Estimated by a model fitted to DFT

Q: What does ML-estimated r2SCAN+rVV10 give for SmRh(110) [Pm-3m] on a NbB(010) [Cmcm] substrate?
A: The work of separation (WoS) is 3.57 J m⁻².

Task: estimate the ML-estimated r2SCAN+rVV10 result for P6/mmm MgB2(0001) on F-43m NbRuSb(110) (remark: this method failed a lab check: work of separation).
Answer: work of separation (WoS) 3.85 J m⁻²

Task: estimate the ML-estimated r2SCAN+rVV10 result for Sr(111) bonded to Ta2O5(111) (remark: this method failed a lab check: a work of adhesion's change between two substrates).
Answer: interfacial cleavage energy 1.57 J m⁻²

Q: What does ML-estimated r2SCAN+rVV10 give for Hf5Si3(0001) [P6_3/mcm] on a MgAl2Se4(0001) [R-3m] substrate (remark: this method failed a lab check: work of separation)?
A: The work of separation (WoS) is 0.78 J m⁻².

Q: What does ML-estimated r2SCAN+rVV10 give for Pt3Si(110) [C2/m] on a Ti3Se4(10-10) [P6_3/m] substrate?
A: The work of separation (WoS) is 2.01 J m⁻².

Task: estimate the ML-estimated r2SCAN+rVV10 result for Pt(111) [Fm-3m] on an Y3Ge5(010) [Fdd2] substrate.
Answer: work of separation (WoS) 3.43 J m⁻²

Task: estimate the ML-estimated r2SCAN+rVV10 result for TmTl(110) [Pm-3m] on an YNiSb(110) [F-43m] substrate (remark: this method failed a lab check: work of separation).
Answer: work of separation (WoS) 2.03 J m⁻²

Task: estimate the ML-estimated r2SCAN+rVV10 result for I4/mmm TiAl3(101) on P63/mmc V2AlC(0001).
Answer: work of separation (WoS) 4.2 J m⁻²

Task: estimate the ML-estimated r2SCAN+rVV10 result for Sc3InN(110) [Pm-3m] on a LuPd(100) [Pm-3m] substrate.
Answer: work of separation (WoS) 2.48 J m⁻²

Task: estimate the ML-estimated r2SCAN+rVV10 result for Cu2CdSnTe4(101) [I-42m] on a ZnF2(110) [P4_2/mnm] substrate.
Answer: work of separation (WoS) 0.68 J m⁻²

Q: What does ML-estimated r2SCAN+rVV10 give for CaNb2O4(011) [Pbcm] on a ScAlN2(010) [Pmc2_1] [wurtzite (10-10)] substrate?
A: The work of separation (WoS) is 2.54 J m⁻².

Task: estimate the ML-estimated r2SCAN+rVV10 result for Mo3Te4(01-12) [R-3] on an InP(110) [F-43m] substrate (remark: this method failed a lab check: work of separation).
Answer: work of separation (WoS) 0.52 J m⁻²

Q: What does ML-estimated r2SCAN+rVV10 give for HfH2(101) [I4/mmm] on a LaN(100) [Fm-3m] substrate (remark: this method failed a lab check: work of separation)?
A: The work of separation (WoS) is 1.39 J m⁻².

Task: estimate the ML-estimated r2SCAN+rVV10 result for I4/mmm Y2BiO2(103) on Fd-3m LiGa(110).
Answer: work of separation (WoS) 1.01 J m⁻²

Q: What does ML-estimated r2SCAN+rVV10 give for CuS(0001) [P6_3/mmc] on a ZnGeP2(110) [I-42d] substrate (remark: this method failed a lab check: work of separation)?
A: The work of separation (WoS) is 0.93 J m⁻².

Q: What does ML-estimated r2SCAN+rVV10 give for ZrTe(11-20) [P-6m2] on an YSi2(001) [I4_1/amd] substrate?
A: The work of separation (WoS) is 1.48 J m⁻².

Q: What does ML-estimated r2SCAN+rVV10 give for Pnnm CaBr2(110) on Fm-3m BaF2(110)?
A: The work of separation (WoS) is 0.49 J m⁻².

Task: estimate the ML-estimated r2SCAN+rVV10 result for Ti2InN(0001) [P6_3/mmc] on a BN(110) [F-43m] substrate (remark: this method failed a lab check: work of separation).
Answer: work of separation (WoS) 3.82 J m⁻²

Q: What does ML-estimated r2SCAN+rVV10 give for Cu3Au(111) bonded to LaAlO3(11−20) (remark: this method failed a lab check: a work of adhesion's change between two substrates)?
A: The interfacial cleavage energy is 1.06 J m⁻².

Task: estimate the ML-estimated r2SCAN+rVV10 result for BaSe(100) [Fm-3m] on a HgCdTe2(100) [P-4m2] [zincblende (110)] substrate.
Answer: work of separation (WoS) 0.33 J m⁻²

Task: estimate the ML-estimated r2SCAN+rVV10 result for Fm-3m Pd(111) on P42/mnm MoO2(001).
Answer: work of separation (WoS) 2.13 J m⁻²

Q: What does ML-estimated r2SCAN+rVV10 give for Ti3O(0001) [P-31c] on a Mo(111) [Im-3m] substrate?
A: The work of separation (WoS) is 4.81 J m⁻².

Task: estimate the ML-estimated r2SCAN+rVV10 result for P4/mmm TiAlN2(001) [rock salt (100)] on Fm-3m Th(100).
Answer: work of separation (WoS) 1.87 J m⁻²

Task: estimate the ML-estimated r2SCAN+rVV10 result for Pd4S(100) [P-42_1c] on a Ni3Si(110) [Pm-3m] substrate.
Answer: work of separation (WoS) 4.11 J m⁻²